Estimates for ideal, clean interfaces

Cmcm NiB(010)/Fm$\bar{3}$m Pt(111) interface / ML-r2SCAN+rVV10 / work of separation: 3.51 J/m2
R$\bar{3}$m Ba$_3$As$_2$O$_8$(01$\bar{1}$2)/R$\bar{3}$m KLaO$_2$(10$\bar{1}$4) interface / ML-r2SCAN+rVV10 / work of separation: 0.75 J/m2
P$\bar{3}$m1 La$_2$O$_2$S(0001)/C2/c LaNbO$_4$(110) interface / ML-r2SCAN+rVV10 / work of separation: 0.9 J/m2
Im$\bar{3}$m Cs(110)/P$\bar{4}$2$_1$c Pd$_4$S(001) interface / ML-r2SCAN+rVV10 / work of separation: 1.38 J/m2
Pm$\bar{3}$m LaZn(100)/R$\bar{3}$m B$_6$O(10$\bar{1}$1) interface / ML-r2SCAN+rVV10 (remark: this method failed a lab check: work of separation) / work of separation: 3.49 J/m2
P2$_1$3 RhSi(111)/P$\bar{3}$m1 La$_2$O$_3$(0001) interface / ML-r2SCAN+rVV10 (remark: this method failed a lab check: work of separation) / work of separation: 1.73 J/m2
Fm$\bar{3}$m TiN(100)/Pm$\bar{3}$m YPd$_3$(100) interface / ML-r2SCAN+rVV10 / work of separation: 2.73 J/m2
I$\bar{4}$2m V$_3$S(110)/P$\bar{4}$m2 InGaSb$_2$(100) [zincblende (110)] interface / ML-r2SCAN+rVV10 (remark: this method failed a lab check: work of separation) / work of separation: 1.58 J/m2
I4/mmm Ca4As2O(101) on P-3m1 SrMg2Sb2(0001) / ML-r2SCAN+rVV10 / work of separation: 1.11 J/m2
Pm$\bar{3}$m RbGeI$_3$(110)/P$\bar{4}$m2 AlInAs$_2$(112) [zincblende (110)] interface / ML-r2SCAN+rVV10 / work of separation: 0.32 J/m2
P6$_3$/mmc Mg(10$\bar{1}$1)/Pm$\bar{3}$m SrMg(110) interface / ML-r2SCAN+rVV10 / work of separation: 1.24 J/m2
Fd-3m LiZn(100) on Pn-3m SiC2N4(100) / ML-r2SCAN+rVV10 (remark: this method failed a lab check: work of separation) / work of separation: 1.64 J/m2
CuPd(110) in contact with ReB$_2$(11$\bar{2}$0) / ML-r2SCAN+rVV10 (remark: this method has passed no lab check, and failed one on pairs that react) / work of separation: 4.3 J/m2
Na(110) on MgTiO3(0001) (ilmenite structure) / ML-r2SCAN+rVV10 (remark: this method failed a lab check: a work of adhesion's change between two substrates) / work of separation: 1.02 J/m2
P$\bar{6}$m2 TaN(10$\bar{1}$0)/Cmce CoGe$_2$(110) interface / ML-r2SCAN+rVV10 / work of separation: 1.95 J/m2
Cmcm HfGe$_2$(001)/Fd$\bar{3}$m HfW$_2$(100) interface / ML-r2SCAN+rVV10 / work of separation: 3.73 J/m2